Formula & Space group & Theory & Resistivity times mean free path along worst axis [×10⁻¹⁶ Ω m²] \\
\hline
Ti8BeAl4Au7 & R-3m & ML-r²SCAN & 62 \\
Ge1 Na1 Si2 Sr2 & Fmmm, No. 69 & ML-r²SCAN & 274 \\